To the reader: each result here is what a machine-learned model estimates the named functional would give, not a calculation or measurement. Some random noise has been added.

When Co at an interstitial site at the interface between TaGe2 and Si (100) (remark: an idealized interface) is treated with ML-estimated r²SCAN, the segregation energy (minimum dopant energy over interface sites minus its energy within the semiconductor) is -1.9 eV.
In this work, the segregation energy for the S_Si substitutional defect sitting between the Zr5Ge3 (Mn5Si3 type) film and the SiGe (100) surface (remark: an idealized interface) at the ML-estimated r²SCAN level is about -3.4 eV.
In the case of interstitial Au at the interface of Si (110) with an overlayer of ZrW2 (relaxed from COD 1540828) (remark: an idealized interface), the dopant segregation energy from ML-estimated r²SCAN is about -3.3 eV.
In ML-estimated r²SCAN, the best-site segregation energy (interface minus semiconductor interior) associated with the Mo3Si/Si (111) interface with one Li atom in an interstitial position (remark: an idealized interface) is -0.24 eV.
System: one Zr atom in an interstitial position at the Si (110) face beneath a layer of Y (hcp) (remark: an idealized interface); functional: ML-estimated r²SCAN; segregation energy (dopant energy at the best interface site minus that inside the semiconductor): about -3.82 eV.
According to ML-estimated r²SCAN, the interfacial segregation energy for F at an interstitial site at the plane of contact between HfSi2 and Ge (110) (remark: an idealized interface) equals -1.9 eV.
The ML-estimated r²SCAN number for the bulk-to-interface transfer energy (dopant energy at the best interface site minus that in the semiconductor) of the Mg (hcp)/Si (110) heterointerface hosting N substituting for Si (remark: an idealized interface) is about -2.9 eV.
If you need the segregation energy per atom (most stable interface position minus a position inside the semiconductor) for Be substituting for Si sitting between the Ti2Cu3 film and the Si (100) surface (remark: an idealized interface), ML-estimated r²SCAN gives -2.39 eV.
Checked the ML-estimated r²SCAN segregation energy (energy change on moving the dopant from inside the semiconductor to its most stable interface site) for NiSi2 (fluorite type) on Ge (110) with the Se_Ge substitutional defect at the interface (remark: an idealized interface) and got about -1.63 eV.
The segregation energy (final minus initial energy as the dopant leaves the semiconductor interior for the best interface site) for one Cl atom in an interstitial position at the TaPd3/Ge (100) interface (remark: an idealized interface), according to ML-estimated r²SCAN, is about -2.5 eV.
[ML-estimated r²SCAN] The interfacial dopant segregation energy for an interstitial Cu atom where LaB6 meets Si (111) (remark: an idealized interface) is about -0.98 eV.
With exchange and correlation described by ML-estimated r²SCAN, the segregation energy (energy change on moving the dopant from inside the semiconductor to its most stable interface site) for a substitutional Te atom at the junction of a-Sc0.9Al0.1O1.5 and Si (100) (remark: an idealized interface; a learned potential made the glass) is about -1.09 eV.
Note on Sn substituting for Si at the interface between CuGa2 and Si (111) (remark: an idealized interface): segregation energy with ML-estimated r²SCAN is -0.3 eV.
In this work, the segregation energy (dopant energy at the best interface site minus that inside the semiconductor) for one Mn atom in an interstitial position at the interface of NbNi3 on Si (100) (remark: an idealized interface) at the ML-estimated r²SCAN level is about -1.6 eV.
Within the ML-estimated r²SCAN approximation, the interface segregation energy (lowest-energy interface site minus semiconductor bulk site) for Sb substituting for Si at the a-Sn0.6Zn0.4O1.6/Si (100) interface (remark: an idealized interface; a learned potential made the glass) takes the value -0.92 eV.
